Output of a DFT surrogate (not calculations)

[ML-r2SCAN] Ca2GaBO5 (space group C2/m): static relative permittivity = 11.9
[ML-r2SCAN] Mg3Mn(BF4)8 (space group C2/m): static relative permittivity = 3.93
[ML-r2SCAN] Ra2GdTaIn2O9 (space group Fm-3m): static relative permittivity = 27.4
[ML-r2SCAN and r2SCAN+rVV10] sodium actinium uranium sulfide (NaAc2US6) (space group R3): static relative permittivity = 14.3
[ML-r2SCAN and r2SCAN+rVV10] yttrium cadmium selenide (Y2CdSe4) (space group Pnma): static relative permittivity = 13.5
[ML-HSE06+D3] cesium mercury antimonide (CsHgSb) (space group Cmcm): static relative permittivity = 11.2
[ML-r2SCANh] Sr2LuSbO6 (space group Fm-3m): static relative permittivity = 24.3
[ML-r2SCAN and r2SCAN+rVV10] sodium platinum chloride (Na2PtCl6) (space group R-3): static relative permittivity = 5.15
[ML-r2SCAN] RbMgF3 (space group Pm-3m): static relative permittivity = 6.05
[ML-r2SCAN] Ba2NaZnIn9Se15S2 (space group R3m): static relative permittivity = 17.3
[ML-r2SCAN+U] Li3YMnSiO6 (space group P-31c): static relative permittivity = 11.5
[ML-HSEsol] MgZnO2 (space group P-4m2): static relative permittivity = 6.9